Estimates from a network trained on simulations for known or invented materials:

* MgS/Al0.125Ga0.875As0.9375Sb0.0625 heterojunction, strained to In0.5625Ga0.4375P (110): ML-HSE06 + SOC (remark: this method failed a lab check) valence-band offset (MgS minus Al0.125Ga0.875As0.9375Sb0.0625) -2.48 eV
* Cr(100)/SrMnO3(110) contact: ML-r2SCAN+rVV10 with HSE06 band edges (remark: this method failed a lab check) Schottky barrier height for electrons 0.06 eV
* AgSbSeS in R3m: ML-r2SCAN+rVV10 (remark: without LO-TO splitting) highest phonon wavenumber at q = 0 (without LO–TO splitting) 283 1/cm
* TlAgTe (thallium silver telluride) in Pnma, (100) surface: ML-r2SCAN meta-GGA IP 3.99 eV
* MgZn2In6O12 in Fd-3m, In on Zn's site: ML-r2SCAN with HSE06 band edges (remark: further charges may be stable) (1+/0) CTL above the VBM 3.02 eV
* BaGa2Se4 (barium gallium selenide) in I422: ML-r2SCAN+rVV10 enthalpy of formation -1.25 eV/atom
* NaTl4Cl5 in C2/m, Cl vacancy: ML-r2SCAN+rVV10 with HSE06 band edges (remark: further charges may be stable) (1+/0) CTL above the VBM 2.38 eV
* non-crystalline As16S66Si18: an ML model of a learned potential volumetric mass density 2.11 g/cm^3
* non-crystalline In0.88Hf0.07Y0.05OxNy (N/(N+O) = 0.26): ML-r2SCAN with HSE06's shift (remark: a learned potential made the glass; this method failed a lab check) predicted Tauc gap 1.94 eV
* Al0.9375Ga0.0625As/Si0.03125Ge0.96875 heterojunction, strained to Si (110): ML-HSE06 + SOC (remark: this method failed a lab check) valence-band offset (Al0.9375Ga0.0625As minus Si0.03125Ge0.96875) -1.18 eV
* MgCdCoF6 (magnesium cadmium cobalt fluoride) in P31m: ML-r2SCAN+U predicted energy gap 3.25 eV
* ZrTiTe (zirconium titanium telluride) in P4/nmm, (103) surface: ML-optB86b-vdW work function Φ 3.79 eV
* CsKLiV3O9 in P21/c: ML-r2SCAN meta-GGA predicted energy gap 3.39 eV
* Pt(100)/ML WSe2 contact: ML-r2SCAN+rVV10 with HSE06 band edges (remark: this method failed a lab check) Schottky barrier height for electrons 1.10 eV
* ordered LaMg2Al0.75Ga0.25O5 in Cmcm: ML-HSE06 with spin-orbit coupling where it matters, averaged at 300 K, over all directions average hole effective mass (HSE06) 2.72 m0
* (010) MgBeB4C4 surface in Cm: ML-r2SCAN meta-GGA IP 4.66 eV